Approximate values from a learned model for known or invented materials (not simulated directly):

| Compound | Method | Unrelaxed interfacial cleavage energy [J m-2] |
|---|---|---|
| 1L PtTe2/Zn (0001) interface | ML-r2SCAN+rVV10 | 0.58 |